| compound | method | remark | Schottky barrier to the conduction band [eV] |
|---|---|---|---|
| interface between VPt and AlGaN₂ (101̄0) | ML-r2SCAN with HSE06 band edges | this method failed a lab check | 1.8 |